Neural-network predictions for known or invented materials

When a ScCuSn2(001) slab (Fmmm) is calculated with ML-r2SCAN, the γ_surf is 0.80 J/m2.

We ran ML-r2SCAN+U on a (112)-oriented surface of nickel tungstate (NiWO4) (Cmcm) and found that its valence band maximum below the vacuum level is 7.67 eV.

When WMn2Ni9 (P4/mmm) is calculated with ML-r2SCAN, the elastic shear modulus is 104 GPa.

We ran ML-r2SCAN+rVV10 on the (100) surface of Hg5Te4S (Imm2) and found that its valence band maximum below the vacuum level is 5.21 eV.

When ordered Sr6Sn2Te0.25Se0.75As4 (P3m1) is calculated with ML-r2SCAN, the effective mass of electrons is 0.45 m0.

We ran ML-r2SCANh on CuPa3O8 (P-62m) and found that its electronic part of the relative permittivity (ε_el) is 5.38.

When the GaAsSb (Sb content 25%)/InAs interface, coherently strained to (001)-oriented GaAs0.1875Sb0.8125 is calculated with ML-HSE06 + spin-orbit coupling (remark: this method failed a lab check), the VBM of GaAs0.75Sb0.25 relative to InAs is 0.34 eV.

When ZrOF2 (Immm) is calculated with ML-r2SCAN+rVV10 and HSE06, the static k value is 14.9.

We ran ML-r2SCAN+rVV10 with HSE06 band edges on the interface between Nb(110) and Pb-terminated tetragonal perovskite-structured PbTiO3(100) and found that its n-type Schottky barrier height is 0.56 eV.

We ran ML-r2SCAN on MgNi2Ge3Ir2Pb (Fm-3m) and found that its plasma energy ħω_p is 3.94 eV.

When (SiO2)0.628(La2O3)0.163(TiO2)0.209 glass is calculated with ML-r2SCAN+rVV10 (remark: a learned potential made the glass), the E_form is -3.27 eV/atom.

We ran ML-r2SCAN on Rb3(B12H12)I (R-3m) and found that its estimated band gap is 5.19 eV.